tantalum nitride (10-10) (P-62m) contact to tin monoxide (001) by ML-r²SCAN+rVV10 with HSE06 band edges (remark: this method failed a lab check) -> E_c − E_F at the interface -0.16 eV
SrPdCa2 (P4/nmm), (113) surface by ML-r²SCAN+rVV10 -> vacuum work function 2.77 eV
C13H9AlBI6N (P-1) by ML-r²SCAN+rVV10 -> hole mass 4.4 mₑ
Zr2Ga on GaN(0001) by ML-DFT (r2SCAN) -> specific interfacial energy -1.28 J m-2
CaMg6Zr (P-6m2) by ML-DFT (r2SCAN) -> estimated electronic band gap 0.00 eV
tantalum nitride (10-10) (P-6m2) contact to lithium bromide (100) by ML-r²SCAN+rVV10 with HSE06 band edges (remark: this method failed a lab check) -> E_c − E_F at the interface 4.62 eV
NSe2 (P1) by ML-r²SCAN+rVV10 -> CBM effective mass 0.87 mₑ
Sr3CoTa2O9 (P-3m1), 300 K by ML-r²SCAN+U -> isotopically pure lattice thermal conductivity 3.5 W/mK
TeSe2 (R-3m), Si_Te center, growth conditions giving the lowest defect formation energy by ML-r²SCAN+rVV10 with HSE06 band edges (remark: further charges may be stable) -> ΔH_f (E_F = E_VBM + E_g/2) 0.39 eV
CoO2N2Se2 bilayer by ML-r²SCAN+rVV10 (remark: this method failed a lab check) -> work of adhesion (W_ad) 0.253 J m-2
Pd2AuF8 (C2/m) by ML-DFT (r2SCAN) -> CBM effective mass 2.31 mₑ
amorphous Hf22P5.5Ti4.9O67.6 by ML-r²SCAN+rVV10 (remark: a learned potential made the glass) -> E 118 GPa